Surrogate-model predictions

ML-hybrid DFT (HSE06) predicts that Ag on Si's site next to interstitial C in diamond cubic Si [Fd-3m] (remark: shallow levels aren't counted) has a trap level E$_t$ − E$_v$ (0/+) of 0.27 eV.
ML-estimated hybrid DFT (HSE06) gives F substituting for O complexed with Ti substituting for Si (FO–TiSi) in sinoite (Si$_2$N$_2$O) a complex binding energy for neutral pair from neutral constituents (energy released on pairing) of 1.93 eV.
ML-hybrid DFT (HSE06) predicts that Fe$_{\mathrm{i}}$ diffusion in GeO$_2$ [P3$_1$21] (α-quartz, q = +1) has a migration barrier of 0.21 eV.
surrogate hybrid DFT (HSE06) gives Y substituting for Hf complexed with Li in an interstitial position (Y$_{\mathrm{Hf}}$–Li$_{\mathrm{i}}$) in m-HfO$_2$ a complex binding energy for Y$_{\mathrm{Hf}}^{-}$ + Li$_{\mathrm{i}}^{-}$ ⇌ (Y$_{\mathrm{Hf}}$–Li$_{\mathrm{i}}$)$^{2-}$ (energy released on pairing) of -0.02 eV.
ML-hybrid DFT (HSE06) gives Lu substituting for Al complexed with an Al vacancy defect (LuAl–VAl) in theta-Al$_2$O$_3$ a complex binding energy for E$_F$ = E$_v$ + E$_g$/2 (energy released on pairing) of 0.39 eV.
estimated hybrid DFT (HSE06) gives Ag substituting for Cd complexed with Si substituting for Te (AgCd–SiTe) in zincblende CdTe a complex binding energy for Ag$_{\mathrm{Cd}}^{0}$ + Si$_{\mathrm{Te}}^{2+}$ ⇌ (Ag$_{\mathrm{Cd}}$–Si$_{\mathrm{Te}}$)$^{2+}$ (energy released on pairing) of 0.76 eV.
surrogate DFT (r2SCAN) gives migration of the As$_{\mathrm{Se}}$–Vac$_{\mathrm{Se}}$ pair in ZnSe [F$\bar{4}$3m] (zinc-blende, q = +1) a migration barrier of 1.62 eV.
ML-hybrid DFT (HSE06) predicts that Ta on Al's site next to interstitial Fe in wurtzite AlN [P63mc] has a complex binding energy for Ta$_{\mathrm{Al}}^{2-}$ + Fe$_{\mathrm{i}}^{0}$ ⇌ (Ta$_{\mathrm{Al}}$–Fe$_{\mathrm{i}}$)$^{2-}$ (energy released on pairing) of 1.29 eV.
ML-estimated hybrid DFT (HSE06) predicts that Mg on C's site next to Sn on C's site in 3C-SiC [F-43m] has a complex binding energy for neutral pair from neutral constituents (energy released on pairing) of 1.42 eV.
ML-DFT (r2SCAN) gives Fe$_{\mathrm{i}}$ diffusion in HfSiO$_4$ [I4$_1$/amd] (zircon-type, q = +2) a migration barrier of 0.56 eV.
surrogate hybrid DFT (HSE06) gives migration of the Zr$_{\mathrm{Ga}}$–Vac$_{\mathrm{Ga}}$ pair in GaN [P6$_3$mc] (wurtzite, q = -2) a migration barrier of 2.44 eV.
ML-hybrid DFT (HSE06) predicts that C on O's site next to N on O's site in cubic Y2O3 [Ia-3] has a complex binding energy for E$_F$ = E$_v$ + E$_g$/2 (energy released on pairing) of 3.43 eV.
estimated hybrid DFT (HSE06) gives Cu$_{\mathrm{i}}$ diffusion in La$_2$O$_3$ [P$\bar{3}$m1] (hexagonal, q = 0) a migration barrier of 0.45 eV.
surrogate hybrid DFT (HSE06) predicts that La substituting for Zr complexed with Ta substituting for Zr (LaZr–TaZr) in ZrHfO$_4$ [Pc] (long-range-ordered alloy) has a complex binding energy for La$_{\mathrm{Zr}}^{+}$ + Ta$_{\mathrm{Zr}}^{+}$ ⇌ (La$_{\mathrm{Zr}}$–Ta$_{\mathrm{Zr}}$)$^{2+}$ (energy released on pairing) of 0.01 eV.
ML-predicted hybrid DFT (HSE06) gives K substituting for Al complexed with an O vacancy defect (KAl–VO) in rhombohedral AlLaO$_3$ a complex binding energy for K$_{\mathrm{Al}}^{0}$ + Vac$_{\mathrm{O}}^{2+}$ ⇌ (K$_{\mathrm{Al}}$–Vac$_{\mathrm{O}}$)$^{2+}$ (energy released on pairing) of 1.73 eV.
ML-estimated hybrid DFT (HSE06) predicts that Si on O's site next to Ti on Ga's site in beta-Ga2O3 [C2/m] (remark: shallow levels aren't counted) has a trap level E$_t$ − E$_v$ (+/3+) of 2.1 eV.
ML-estimated hybrid DFT (HSE06) gives Ge substituting for Sc complexed with In substituting for Sc (GeSc–InSc) in cubic Sc$_2$O$_3$ (remark: shallow levels aren't counted) a trap level E$_t$ − E$_v$ (3-/-) of 5.43 eV.
surrogate DFT (r2SCAN) gives migration of the C$_{\mathrm{As}}$–Vac$_{\mathrm{As}}$ pair in GaAs [F$\bar{4}$3m] (zinc-blende, q = 0) a migration barrier of 2.45 eV.
ML-estimated hybrid DFT (HSE06) predicts that Y substituting for Ga complexed with an In vacancy defect (YGa–VIn) in CuAu-I ordered GaInAs$_2$ [P$\bar{4}$m2] (long-range-ordered alloy) has a complex binding energy for p-type limit, E$_F$ = E$_v$ (energy released on pairing) of 0.52 eV.
ML-predicted DFT (r2SCAN) predicts that Ti$_{\mathrm{i}}$ diffusion in BeO [P6$_3$mc] (wurtzite, q = 0) has a migration barrier of 1.33 eV.
surrogate hybrid DFT (HSE06) gives Au substituting for Si complexed with Sb substituting for Si (AuSi–SbSi) in zincblende SiGe (long-range-ordered alloy) a complex binding energy for neutral pair from neutral constituents (energy released on pairing) of 1.02 eV.
ML-predicted hybrid DFT (HSE06) gives Cl on O's site next to Te on O's site in Cu2O [Pn-3m] a complex binding energy for neutral pair from neutral constituents (energy released on pairing) of 0.09 eV.
ML-predicted hybrid DFT (HSE06) predicts that a S vacancy defect complexed with O in an interstitial position (Vac$_{\mathrm{S}}$–O$_{\mathrm{i}}$) in molybdenite (MoS$_2$) [P6$_3$/mmc] has a complex binding energy for Vac$_{\mathrm{S}}^{-}$ + O$_{\mathrm{i}}^{0}$ ⇌ (Vac$_{\mathrm{S}}$–O$_{\mathrm{i}}$)$^{-}$ (energy released on pairing) of 1.02 eV.
ML-predicted hybrid DFT (HSE06) gives B on Si's site next to interstitial C in α-quartz SiO2 [P3221] (remark: shallow levels aren't counted) a trap depth E$_c$ − E$_t$ (-/0) of 2.42 eV.
ML-predicted hybrid DFT (HSE06) predicts that Sb substituting for Zn complexed with Li in an interstitial position (Sb$_{\mathrm{Zn}}$–Li$_{\mathrm{i}}$) in wurtzite ZnO (remark: shallow levels aren't counted) has a trap level E$_t$ − E$_v$ (+/2+) of 2.38 eV.
estimated DFT (r2SCAN) gives Hf$_{\mathrm{i}}$ diffusion in BAs [F$\bar{4}$3m] (zinc-blende, q = +4) a migration barrier of 2.9 eV.
estimated hybrid DFT (HSE06) gives Mg on In's site next to interstitial Na in bixbyite In2O3 [Ia-3] (remark: shallow levels aren't counted) a trap level E$_t$ − E$_v$ (0/+) of 0.37 eV.
ML-predicted hybrid DFT (HSE06) gives Mg on Si's site next to interstitial Na in beta-Si3N4 [P63/m] (remark: shallow levels aren't counted) a trap level E$_t$ − E$_v$ (0/+) of 0.1 eV.
ML-predicted hybrid DFT (HSE06) gives migration of the Si$_{\mathrm{Al}}$–Vac$_{\mathrm{Al}}$ pair in AlAs [F$\bar{4}$3m] (zinc-blende, q = -2) a migration barrier of 2.48 eV.
estimated hybrid DFT (HSE06) predicts that Cl substituting for N complexed with Zr substituting for B (ClN–ZrB) in hexagonal BN has a complex binding energy for p-type limit, E$_F$ = E$_v$ (energy released on pairing) of -0.85 eV.
estimated hybrid DFT (HSE06) gives substitutional As complexed with substitutional O (AsGe–OGe) in diamond-cubic Ge [Fd$\bar{3}$m] (remark: shallow levels aren't counted) a trap level E$_t$ − E$_v$ (-/+) of 0.49 eV.
ML-estimated hybrid DFT (HSE06) gives As on Zr's site next to Zn on Zr's site in monoclinic ZrO2 [P21/c] (remark: shallow levels aren't counted) a trap level E$_t$ − E$_v$ (+/2+) of 0.37 eV.